Estimates, from a fitted model

# ML-estimated melting point [K]; ML-estimated H_V [GPa]; ML-estimated Debye temperature [K]; ML-estimated linear thermal expansion coefficient [10⁻⁶/K]
HfZr2 (Fd-3m, No. 227) | 2000, 2.29, 235, 6.4
ZnCo2SiS6 | 1300, 4.88, 341, 11.1
Sb2Sr | 1200, 1.80, 203, 16.6
Na2GaClO6 | 800, 2.10, 380, 29.8
K3La3EuF15 | 1200, 2.46, 311, 17.5
SGa2 (Fm-3m, No. 225) | 790, 1.63, 285, 19.6
Cl3GeI3 | 340, 0.79, 113, 34.7
Ca2La3Zn9 | 1100, 2.68, 236, 17.3
SrNb3Si4 | 2200, 11.7, 464, 9.2
LiNdO2 | 1900, 5.6, 416, 14.9
LaH13 (Fm-3c, No. 226) | 300, 1.65, 322, 24.7
Cs3CaTc3TeO16 | 1000, 2.92, 239, 24.1
CoTe | 1300, 3.41, 266, 14.1
RhBa | 1200, 1.81, 144, 15.8
Li2MgF4 | 1100, 2.39, 582, 20.7
TaMo | 2900, 4.24, 323, 6.5